Neural-network predictions.

ML-DFT-HSE06 run on Ac2GaN3 [Cmc21], (100) surface, from the bulk band edges finished: valence band maximum below the vacuum level = 2.61 eV
ML-DFT-r2SCAN run on Si8NiPd(0001) surface [#152] finished: surface energy per unit area = 1.15 J/m^2
ML-r2SCAN+rVV10 run on U2InSe [R-3m], neutral In vacancy, In-rich finished: defect formation enthalpy ΔH_f = 2.02 eV
ML-DFT-r2SCAN run on Ba4ScIrO8 [Cmmm] finished: modulus of rigidity (G) = 54 GPa
ML-DFT-r2SCAN run on Li16Ta2ON8 [R-3] finished: high-frequency relative permittivity = 4.19
ML-HSE06 on a learned potential's paths run on NaCsCdBr4 [#74], migration of the cesium vacancy, ion charge: 1, path: the easiest finished: diffusion energy barrier = 0.37 eV
ML-DFT-HSE06 run on SrHfN2 [#166], substitutional niobium on the hafnium site (remark: further charges may be stable) finished: (1+/0) donor level above the valence band = 1.19 eV
ML-DFT-r2SCAN run on La3YZn20Au12 [#40] finished: bulk modulus = 104 GPa
an ML model of the study of a defect (r2SCAN, against HSE06's band edges, with one trapped carrier's self-interaction removed) run on Bi3Ga5O12 [#230], sodium interstitial (remark: further charges may be stable) finished: energy of formation of the defect with the Fermi energy at the gap centre, in the growth limit that favours it = 3.18 eV
ML-DFT-r2SCAN run on YAl [Pbcm] finished: ΔE_f = -0.48 eV/atom
ML-HSE06+SOC run on In0.125Ga0.875As0.4375P0.5625/Ge interface, (001) orientation, at the in-plane lattice constant of Si0.125Ge0.875 (remark: this method failed a lab check) finished: conduction band discontinuity ΔE_c (positive if higher in Ge) = -0.15 eV
ML-DFT-r2SCAN run on CaAl5 [#191] finished: plasma energy = 6.81 eV
ML-r2SCAN+rVV10 with HSE06 band edges run on Be(0001) coating on Ti-terminated tetragonal perovskite-structured PbTiO3(100) finished: E_c − E_F at the interface = 0.84 eV
ML-r2SCAN+rVV10 run on a-Sc0.74Nb0.18Ta0.08O1.76 (remark: a learned potential made the glass) finished: E-modulus = 127 GPa
ML-DFT-r2SCAN run on fcc Zn, dilute-limit Au incorporation finished: heat of solution ΔH_sol from the pure element = -0.14 eV
ML-r2SCAN+rVV10 run on Mg8Sn3As8O2 [P-1] finished: modulus of rigidity (G) = 29.7 GPa
ML-HSE06+SOC run on In0.5Ga0.5As0.9375Sb0.0625/In0.5625Al0.4375As on InP(001) (remark: this method failed a lab check) finished: valence band discontinuity ΔE_v (positive if higher in In0.5Ga0.5As0.9375Sb0.0625) = 0.31 eV
ML-r2SCAN+rVV10 run on amorphous Ge26As29Se45 (remark: a learned potential made the glass) finished: formation energy = -0.08 eV/atom
ML-DFT-HSE06 run on LiBaLaBr6 [#163] finished: estimated band-gap energy = 5.67 eV
ML-DFT-r2SCAN run on Ge3S2 [#139] finished: modulus of rigidity (G) = 35.2 GPa
ML-r2SCAN+U run on Bi2CoTiO6 [#6] (remark: without LO-TO splitting) finished: maximum zone-center phonon frequency (no LO-TO splitting) = 722 1/cm
ML-DFT-PBEsol run on CaLaMgSbO6 [Pc] finished: ΔE_f = -2.71 eV/atom
ML-r2SCAN+rVV10 run on orthorhombic InPO4(011) covered by cubic ZnSe(100) (remark: this method failed a lab check) finished: work of separation W_sep = 0.95 J/m^2
ML-r2SCAN with HSE06 band edges run on FeB4 on Si(110), with segregated Li (remark: this method failed a lab check) finished: E_c − E_F at the interface = 0.34 eV